Estimates for ideal, clean interfaces

tetragonal Mo2N(101)/cubic LuRh2(110) interface
functional: ML-estimated r2SCAN+rVV10
work of separation per unit area: 4.69 J/m2

P21/m HfTe3(001) on Aem2 Ta3S2(010)
functional: ML-estimated r2SCAN+rVV10
work of separation per unit area: 0.31 J/m2

rhombohedral RbDyO2(0001)/cubic BeS(111)B interface
functional: ML-estimated r2SCAN+rVV10
work of separation per unit area: 0.46 J/m2

P63/mmc Zr(10-10) on Pmmn CuTe(001)
functional: ML-estimated r2SCAN+rVV10
work of separation per unit area: 2.1 J/m2